Neural-network predictions (not first-principles results):

Formula  Space group  Case  Method  Remark  Result
interface of β-Al₀.₅In₀.₅GaO₃ with β-Ga₂O₃ (substrate: β-Al₀.₂₅Ga₁.₇₅O₃(−201))  -  -  an ML model of a dielectric-dependent hybrid + SOC  this method failed a lab check  valence band offset of the first layer with respect to the second layer 0.4 eV
SrY2O2  I4/mmm  -  ML-r2SCAN+rVV10  -  bulk elastic modulus 36 GPa
triclinic Al₃InO₆  P-1  In-site vacancy (V(In)), in the growth environment that most promotes this defect  ML-r2SCAN with HSE06 band edges  further charges may be stable  defect formation energy at mid-gap 4.7 eV
non-crystalline Te₂₁Ga₁₁S₆₈  -  -  ML-r2SCAN+rVV10  a learned potential made the glass  energy of formation ΔEf -0.1 eV atom⁻¹